Machine-learning estimates (not first-principles results):

ML-r2SCAN meta-GGA run on rhombohedral Cd2Cr3IrS8 (space group #166) finished: mean electron mass = 0.73 electron masses
ML-r2SCAN meta-GGA run on Sc6V6Hf4C15 (space group Im-3m) finished: shear modulus = 158 GPa
ML-r2SCAN meta-GGA run on (100)-oriented tetragonal Ca2Rh3PtSb4 surface (space group #115) finished: surface energy = 0.78 J/m²
ML-r2SCAN meta-GGA run on Ca2Cu4Eu3O2 (space group I4/mmm) finished: plasma frequency = 2.13 eV
ML-r2SCAN with hybrid band edges run on a-Tb0.8Sr0.2O1.4 on Ga2AsP (remark: a learned potential made the glass; this method failed a lab check; 4f levels left out) finished: electron barrier = 1.17 eV
ML-r2SCAN meta-GGA run on (20-1)-oriented monoclinic RhNb3O10 surface (space group #6) finished: surface energy = 0.64 J/m²
ML-r2SCAN+rVV10 run on monolayer WSe2 on W(100) finished: unrelaxed work of separation = 1.60 J/m²
an ML model of a learned potential run on amorphous Si56Sc44 oxynitride with 29% N finished: density = 3.13 g/cm³
ML-r2SCAN meta-GGA run on (104)-oriented tetragonal Sc5CoIn4 surface (space group #123) finished: surface energy = 1.20 J/m²
ML-r2SCAN meta-GGA run on Ru5Al4Sn (space group P21/m), (001) surface finished: surface energy = 1.94 J/m²
ML-r2SCAN meta-GGA run on Nb4WRh (space group P2/m) finished: plasma frequency = 4.77 eV
ML-r2SCAN meta-GGA run on orthorhombic NbRuRhPd (space group #47), palladium–rhodium anti-site defect pair, charge: 0 finished: energy to exchange two nearby atoms = 0.01 eV
ML-r2SCAN meta-GGA run on (10-11)-oriented hexagonal Sm surface (space group #194) finished: adsorption energy of H2O by r2SCAN = -0.99 eV
ML-r2SCAN meta-GGA run on cubic HfCoNaSn (space group #216) finished: bulk modulus = 100 GPa
ML-r2SCAN+rVV10 with HSE06 band edges run on Fm-3m NdTe(100) on F-43m SiC(100) (remark: this method failed a lab check; 4f levels left out) finished: electron barrier = 0.68 eV
ML-r2SCAN meta-GGA run on monoclinic BaSF (space group #12) finished: mean electron mass = 1.76 electron masses
ML-r2SCAN meta-GGA run on orthorhombic Ba2LaYPd4 (space group #36) finished: plasma frequency = 2.79 eV
ML-r2SCAN meta-GGA run on hexagonal CsCo3O9 (space group #191) finished: plasma frequency = 1.93 eV
ML-r2SCAN with HSE06 band edges run on c-BN(110) covered by Pt2Si (remark: this method failed a lab check) finished: electron barrier = 2.86 eV
ML-r2SCAN meta-GGA run on CaBiO2At (space group I-4), (103) surface, from the bulk band edges finished: ionization potential = 5.46 eV
ML-r2SCAN+rVV10 run on (20-21)-oriented trigonal Gd2GeAt2 surface (space group #164) finished: surface energy = 0.42 J/m²
ML-r2SCAN+rVV10 run on 56.5SnO2–30.5SiO2–13Ga2O3 glass (mol%) (remark: a learned potential made the glass) finished: formation energy = -2.08 eV/atom
ML-r2SCAN+rVV10 run on Na(100)/MgTi2O5(110) interface (remark: this method failed a lab check) finished: work of separation = 0.71 J/m²
ML-r2SCAN+rVV10 run on monoclinic Na2Sc2ZrS6 (space group #12) finished: mean electron mass = 0.82 electron masses